compound & functional & remark & valence-band offset (first layer minus the second layer) [eV] \\
\hline
junction between K0.5Ag0.5TaO3 and Ba0.5Pb0.5Hf0.75Ti0.25O3 grown on KNbO3(001) & an ML model of a dielectric-dependent hybrid + SOC & this method failed a lab check & -0.56 \\
junction between SrSnO3 and Ba0.5Sr0.5TiO3 grown on KTaO3(001) & an ML model of a dielectric-dependent hybrid + SOC & this method failed a lab check & -1.02 \\
junction between AgSbO3 and CaSnO3 grown on SrTi0.25Ge0.75O3(001) & an ML model of a dielectric-dependent hybrid + SOC & this method failed a lab check & 1.38 \\
junction between SrTiO3 and AgTaO3 grown on K0.5Ag0.5TaO3(001) & an ML model of a dielectric-dependent hybrid + SOC & this method failed a lab check & -0.24 \\
junction between La0.5Bi0.5InO3 and PbSnO3 grown on Ca0.5Pb0.5HfO3(001) & an ML model of a dielectric-dependent hybrid + SOC & this method failed a lab check & 0.15 \\
junction between β-Al0.25In0.25Ga1.5O3 and β-(Al0.75Ga0.25)2O3 grown on β-AlGaO3(010) & an ML model of a dielectric-dependent hybrid + SOC & this method failed a lab check & 0.21 \\
junction between Sr0.5Pb0.5Zr0.25Ge0.75O3 and PbZr0.25Ti0.75O3 grown on AgNbO3(001) & an ML model of a dielectric-dependent hybrid + SOC & this method failed a lab check & -0.32 \\
junction between SrSnO3 and BiAlO3 grown on PbHf0.25Sn0.75O3(001) & an ML model of a dielectric-dependent hybrid + SOC & this method failed a lab check & -1.14 \\